This document contains no calculations or measurements, only machine-learned estimates of what each named method would give. Some random noise has been added.

The segregation energy (best interface site versus semiconductor bulk, negative values favour pile-up) for the Cr interstitial at the Si(100) face beneath a layer of In$_{0.9}$P$_{0.1}$O$_{1.6}$ (remark: an idealized interface; a learned potential made the glass), according to ML-DFT-r2SCAN, is -0.1 eV.
With the ML-DFT-r2SCAN functional, the interfacial segregation energy for Sb (arsenic type) on Si(100) with the Cl_i defect at the interface (remark: an idealized interface) works out to -4.17 eV.
Estimated interfacial dopant segregation energy for substitutional B on the Si site at the boundary between Si(100) and a film of Al$_{0.6}$Ti$_{0.4}$O$_{1.7}$ (remark: an idealized interface; a learned potential made the glass) (ML-DFT-r2SCAN): -0.32 eV.
Question: For the Y$_{0.8}$Sr$_{0.2}$O$_{1.4}$/Si(100) interface with the Mn interstitial (remark: an idealized interface; a learned potential made the glass), what is the minimum segregation energy (interface minus semiconductor interior, at the most favourable site) in ML-DFT-r2SCAN? Answer: 0.1 eV.
